Output of a DFT surrogate for materials that may not exist (not calculations).

P-421m BaSe3(100) on I-42d AgGaSe2(101); ML-r²SCAN+rVV10 (remark: this method failed a lab check); work of separation (WoS): 0.56 J/m^2